Crystal & Space group & Functional & Bulk modulus [GPa] \\
\hline
orthorhombic Si5TeSe5 & Pmmn, no. 59 & ML-r2SCAN+rVV10 & 30.8 \\
tetragonal Ti3Co2Pt & P4/mmm, no. 123 & ML-DFT (r2SCAN) & 173 \\
NaMnSiBO6 & P21 & ML-DFT (r2SCAN) & 178 \\
monoclinic Y17Ti18N36 & C2/m, no. 12 & ML-DFT (r2SCAN) & 211 \\